Estimates for ideal, clean interfaces

Within ML-estimated r2SCAN+rVV10, HfB₂(10-11) deposited on NdS(100) is found to have a work of separation of 1.68 J/m².

Ga₂AsP(100) [zincblende (110)] deposited on Au₂O₃(110) was studied in ML-estimated r2SCAN+rVV10, where its work of separation equals 3.38 J/m².

Within ML-estimated r2SCAN+rVV10, ZrN(100) deposited on KErTe₂(10-14) (remark: this method failed a lab check: work of separation) is found to have a work of separation of 1 J/m².

YNi₂(100) deposited on Ni(110) was studied in ML-estimated r2SCAN+rVV10, where its work of separation equals 3.87 J/m².

Pm-3m YAg(110) on Fd-3m HfW2(100) was studied in ML-estimated r2SCAN+rVV10, where its work of separation equals 3.4 J/m².

Within ML-estimated r2SCAN+rVV10, BeAl₂O₄(101) (olivine type) with an Ir(001) overlayer (remark: this method failed a lab check: a work of adhesion's change between two substrates) is found to have a work of separation of 1.59 J/m².

Within ML-estimated r2SCAN+rVV10, ErAs(100) deposited on CsCl(100) (remark: this method failed a lab check: work of separation) is found to have a work of separation of 0.53 J/m².

Within ML-estimated r2SCAN+rVV10, TaB₂(10-12) deposited on BP(100) (remark: this method failed a lab check: work of separation) is found to have a work of separation of 3.56 J/m².